formula, space group, functional, remark, result
rhombohedral bismuth zinc titanate(112̄0) surface, "R3, rhombohedral", ML-DFT-r2SCAN, -, γ_surf 0.88 J/m²
tetragonal Ba₄Sr(0 0 1) surface, "I4/m, tetragonal", ML-DFT-r2SCAN, -, γ_surf 0.30 J/m²
amorphous Hf96Si4 oxynitride with 50% N, -, ML-r2SCAN+rVV10, a learned potential made the glass, formation energy per atom -2.66 eV/atom
tetragonal SrZnGa₂S₅, "P4/nmm, tetragonal", ML-DFT-r2SCAN, -, static dielectric constant κ 10.5
cubic ScNiSb(110) deposited on orthorhombic LaYO₃(001), -, ML-r2SCAN+rVV10 with HSE06 band edges, -, valence band offset of ScNiSb with respect to LaYO₃ 3.51 eV
Bi(0001) on CaMoO₄(112), -, ML-r2SCAN+rVV10 with HSE06 band edges, -, Schottky barrier height for electrons 0.67 eV
monoclinic VLiInO₃·2H₂O, "P2₁/c, monoclinic", ML-r2SCAN+rVV10, -, average electron effective mass 0.54 mₑ
amorphous 65SiO₂·22.7La₂O₃·12.3TiO₂, -, ML-r2SCAN+rVV10, a learned potential made the glass, formation energy per atom -3.34 eV/atom